These calculated values have been blurred a little, so none is exact

- zinc-blende ZnS in F-43m, interstitial H next to interstitial H: approximate HSE06 hybrid DFT binding energy Eb for neutral pair from neutral constituents (isolated defects minus complex) 3.78 eV
- diamond cubic Si in Fd-3m, Bi on Si's site next to Pt on Si's site: approximate HSE06 hybrid DFT binding energy Eb for neutral pair from neutral constituents (isolated defects minus complex) 0.72 eV
- o-hafnia in No. 29, Sr-for-Hf substitution adjacent to a C-for-O substitution (SrHf–CO): approximate HSE06 hybrid DFT binding energy Eb for C_O′′ + Sr_Hf′′ -> (C_O-Sr_Hf)′′′′ (isolated defects minus complex) -1.14 eV
- 2H-molybdenum disulphide in No. 194, Re-for-Mo substitution adjacent to a N-for-S substitution (ReMo–NS): approximate HSE06 hybrid DFT (remark: the donor level of Re_Mo is probably too deep) binding energy Eb for neutral pair from neutral constituents (isolated defects minus complex) 1.29 eV
- hafnon (hafnium silicate), O monovacancy adjacent to a N-for-O substitution (VO–NO): approximate HSE06 hybrid DFT binding energy Eb for N_O′ + V_O•• -> (N_O-V_O)• (isolated defects minus complex) 1.33 eV
- cubic yttria, Si-for-Y substitution adjacent to a Ca-for-Y substitution (SiY–CaY): approximate HSE06 hybrid DFT binding energy Eb for neutral pair from neutral constituents (isolated defects minus complex) 4.39 eV
- α-quartz silica in No. 154, K in an interstitial position adjacent to a Sn-for-Si substitution (K_i–Sn_Si): approximate HSE06 hybrid DFT (remark: the host may rearrange around Sn_Si–K_i(-1); the host may rearrange around K_i(-1)) binding energy Eb for Sn_Si× + K_i′ -> (Sn_Si-K_i)′ (isolated defects minus complex) 4.3 eV
- 4H-silicon carbide, O in an interstitial position adjacent to a Sc-for-Si substitution (O_i–Sc_Si): approximate HSE06 hybrid DFT binding energy Eb for Sc_Si× + O_i× -> (Sc_Si-O_i)× (isolated defects minus complex) 1.63 eV
- zinc-blende GaSb in F-43m, Te on Sb's site next to a vacancy of Ga: approximate HSE06 hybrid DFT binding energy Eb for Te_Sb• + V_Ga′ -> (Te_Sb-V_Ga)× (isolated defects minus complex) 0.55 eV
- alpha-Al2O3 in R-3c, Ga on Al's site next to Y on Al's site: approximate HSE06 hybrid DFT binding energy Eb for Ga_Al× + Y_Al× -> (Ga_Al-Y_Al)× (isolated defects minus complex) 0.11 eV
- BN in F-43m, Si on B's site next to a vacancy of N: approximate HSE06 hybrid DFT (remark: v_N can rearrange into a lower defect) binding energy Eb for neutral pair from neutral constituents (isolated defects minus complex) 5.6 eV
- baddeleyite (zirconium dioxide), Al-for-Zr substitution adjacent to an Al-for-Zr substitution (AlZr–AlZr): approximate HSE06 hybrid DFT binding energy Eb for n-type limit, EF = Ec (isolated defects minus complex) 0.2 eV
- wurtzite gallium nitride, Ga monovacancy adjacent to an In-for-Ga substitution (VGa–InGa): approximate HSE06 hybrid DFT (remark: In_Ga–v_Ga can rearrange into a lower defect) binding energy Eb for EF = Ev + Eg/2 (isolated defects minus complex) -0.17 eV
- alpha-germanium, Ga at a substitutional site adjacent to B at a substitutional site (GaGe–BGe): approximate HSE06 hybrid DFT binding energy Eb for B_Ge′ + Ga_Ge′ -> (B_Ge-Ga_Ge)′′ (isolated defects minus complex) -0.64 eV
- monoclinic gallium(III) oxide, Be-for-Ga substitution adjacent to a Be-for-Ga substitution (BeGa–BeGa): approximate HSE06 hybrid DFT binding energy Eb for Be_Ga′ + Be_Ga′ -> (Be_Ga-Be_Ga)′′ (isolated defects minus complex) -0.11 eV
- β-silicon nitride, Si monovacancy adjacent to an O-for-N substitution (VSi–ON): approximate HSE06 hybrid DFT (remark: O_N–v_Si can rearrange into a lower defect; v_Si(-4) may not be converged; v_Si can rearrange into a lower defect) binding energy Eb for O_N• + V_Si′′′′ -> (O_N-V_Si)′′′ (isolated defects minus complex) 4.51 eV